# Machine-learning estimates (not simulated directly)

| Crystal | Symmetry | System | Theory | Remark | Result |
|---|---|---|---|---|---|
| Rb2CrS3 | C2/m, monoclinic | neutral missing rubidium atom (VRb), at the Rb-rich extreme | ML-r2SCAN+rVV10 | - | formation energy E_f 3.38 eV |
| Ir5Au2Ga5 | P4mm, tetragonal | - | ML-r²SCAN | - | unscreened plasma frequency 4.49 eV |
| Al0.8125Ga0.1875Sb/AlAs0.5625Sb0.4375 on InP(001) | - | - | ML-HSE06 + SOC | this method failed a lab check | conduction-band offset (AlAs0.5625Sb0.4375 minus Al0.8125Ga0.1875Sb) -0.06 eV |
| β-Al0.5In0.25Ga1.25O3/β-AlIn0.5Ga0.5O3, pseudomorphic on β-Ga2O3(010) | - | - | an ML model of a dielectric-dependent hybrid + SOC | this method failed a lab check | valence-band offset (β-Al0.5In0.25Ga1.25O3 minus β-AlIn0.5Ga0.5O3) 0.14 eV |
| ZrTiSn2Te4 | R-3m | - | ML-r2SCAN+rVV10 | - | shear modulus 26.7 GPa |
| Fdd2 Au2O3(110)/R-3m Bi2GeTe4(0001) | - | - | ML-r2SCAN+rVV10 | this method failed a lab check | work of separation W_sep 1.49 J/m² |
| β-Al0.5In0.25Ga1.25O3/β-(Al0.25Ga0.75)2O3, pseudomorphic on β-Al0.5Ga1.5O3(010) | - | - | an ML model of a dielectric-dependent hybrid + SOC | this method failed a lab check | conduction-band offset (β-Al0.5Ga1.5O3 minus β-Al0.5In0.25Ga1.25O3) 0.29 eV |
| HgMgSe (Hg fraction 0.3125)/In0.8125Al0.1875P0.6875Sb0.3125, pseudomorphic on InP(001) | - | - | ML-HSE06 + SOC | this method failed a lab check | conduction-band offset (In0.8125Al0.1875P0.6875Sb0.3125 minus Hg0.3125Mg0.6875Se) 0.26 eV |
| amorphous SiO2/HfO2 with a mixed-oxide dipole layer (75% Nb, 25% Sn) | - | - | ML-r²SCAN | a learned potential made the glass; this method failed a lab check; the HfO2 is largely crystalline | threshold voltage shift -0.217 V |
| As | R-3m, rhombohedral | dilute Mo impurity | ML-r2SCAN+rVV10 | - | impurity solution energy relative to its pure element 1.40 eV |
| Pt3Ba/a-HfO2 | - | - | ML-r²SCAN | a learned potential made the glass; this method failed a lab check | effective work function 3.77 eV |
| Rb6ZrBi3SbS11 | P21, monoclinic | at T = 300 K | ML-r2SCAN+rVV10 | - | isotopically pure κph 0.54 W/mK |
| non-crystalline La62C17N21 (at.%, density 2.216 g/cm³) | - | - | ML-r2SCAN+rVV10 | a learned potential made the glass | E 49.4 GPa |
| Pt3Sn7O20 | Cmmm, orthorhombic | chlorine replacing oxygen (ClO) | ML-r2SCAN with HSE06 band edges | further charges may be stable | (+/0) defect level above the top of the valence band 2.14 eV |
| K0.5Ag0.5NbO3/PbSnO3, pseudomorphic on BiAl0.75Sc0.25O3(001) | - | - | an ML model of a dielectric-dependent hybrid + SOC | this method failed a lab check | conduction-band offset (PbSnO3 minus K0.5Ag0.5NbO3) 0.77 eV |
| C8H14F2O5 | C2, monoclinic | - | ML-r2SCAN+rVV10 | - | mh 10.3 m_e |
| AuSr | Cmcm, orthorhombic | - | ML-r²SCAN | - | E_form -0.82 eV/atom |
| SrZr0.25Sn0.75O3/Ba0.5Sr0.5TiO3, pseudomorphic on SrTiO3(001) | - | - | an ML model of a dielectric-dependent hybrid + SOC | this method failed a lab check | conduction-band offset (Ba0.5Sr0.5TiO3 minus SrZr0.25Sn0.75O3) -1.48 eV |
| non-crystalline Si0.96Zr0.04O1.8N0.14 | - | - | ML-r2SCAN+rVV10 | a learned potential made the glass | mass density 2.37 g cm⁻³ |
| NbGeAs | P4/nmm | (100) surface | ML-r²SCAN | - | E_vac − EF 4.57 eV |
| K6Te2S | Immm, orthorhombic | - | ML-r2SCAN+rVV10 | - | conduction-band effective mass 0.35 m_e |
| Rb10Zn5Ge5S12O8 | P312, trigonal | - | ML-r2SCAN+rVV10 | - | conduction-band effective mass 0.39 m_e |
| P-6m2 WC(10-11)/F-43m BeSe(110) | - | - | ML-r2SCAN+rVV10 | this method failed a lab check | work of separation W_sep 1.68 J/m² |
| Nd2Co9Bi9Ir2O40 | P321, trigonal | - | ML-r²SCAN | - | E_form -1.34 eV/atom |